compound  space group  case  method  isochoric volumetric heat capacity [MJ/(m³ K)]
orthorhombic BaW2O5(TeO3)2  Cmc21  T = 300 K  ML-r²SCAN  2.1
monoclinic RbDyMo2O8  P2/c  T = 300 K  ML-r²SCAN  2.1
monoclinic FrCs2Rb3V2O8  Pm  T = 300 K  ML-r²SCAN  1.6
hollandite-type KMn4O8  -  T = 300 K  ML-r2SCAN+U  2.8
tetragonal AgInI4  I-4  T = 300 K  ML-r2SCAN+rVV10  1.0
tetragonal Bi2OS2  P4/nmm  T = 300 K  ML-r²SCAN  1.8
triclinic Ba12TmTlSe4O10  P-1  T = 300 K  ML-r2SCAN+rVV10  1.5
orthorhombic Cr3Sb2Pt5O15  Pbcm  T = 300 K  ML-r²SCAN  2.6
minrecordite CaZn(CO3)2  -  T = 300 K  ML-r²SCAN  2.5
tetragonal NaZn2AlTe4  I-42m  T = 300 K  ML-r2SCAN+rVV10  1.3
CaMg2Te5As2  C2221  at 300 K  ML-r2SCAN+rVV10  1.3
trigonal In2WO6  P-31m  T = 300 K  ML-r²SCAN  2.6
monoclinic Cs3ScS3  C2/m  T = 300 K  ML-r2SCAN+rVV10  1.1
monoclinic Mg2MnSe3  Cc  T = 300 K  ML-r²SCAN  1.5
Ti7GeO16  Cm  at 300 K  ML-r2SCAN+U  2.7
monoclinic SnLiInSe3  P21/m  T = 300 K  ML-r2SCAN+rVV10  1.6
orthorhombic InSbTeO2  Pnma  T = 300 K  ML-r2SCAN+U  1.8
NdTm3S6  P21/m  at 300 K  ML-r2SCAN+rVV10  1.7
rhombohedral IrSe6Cl3  R-3c  T = 300 K  ML-r2SCAN+rVV10  1.5
orthorhombic ordered Hg0.5Mg0.5O  Pmn21  T = 300 K  ML-r²SCAN  2.4
rhombohedral NaBO2  R3c  T = 300 K  ML-r²SCAN  2.3
monoclinic VOP  C2/m  T = 300 K  ML-r²SCAN  2.6
monoclinic Ca2IrGaO6  P21/c  T = 300 K  ML-r²SCAN  2.9
triclinic GaMoO3  P1  T = 300 K  ML-r2SCAN+U  2.6
triclinic MnGa2Se3S  P1  T = 300 K  ML-r2SCAN+rVV10  1.6
rhombohedral RbZr2Cr5NiS12  R-3  T = 300 K  ML-r²SCAN  1.8
tetragonal Rb3YPu2Te3S3  P4mm  T = 300 K  ML-r2SCAN+rVV10  1.2
orthorhombic SnSeS  Pbcm  T = 300 K  ML-r2SCAN+rVV10  1.5
trigonal Hf2SeO3  P-3m1  T = 300 K  ML-r2SCAN+rVV10  2.4
triclinic Sr2Li2TaCo2O9  P-1  T = 300 K  ML-r2SCAN+U  2.8
orthorhombic Ca3AsN  Pnma  T = 300 K  ML-r²SCAN  1.7
orthorhombic PbAl2Se2S2  Cccm  T = 300 K  ML-r2SCAN+rVV10  1.5